According to ML-r2SCAN+rVV10, KLi5C6O12 [P-1] has a modulus of elasticity in tension of 42.2 GPa.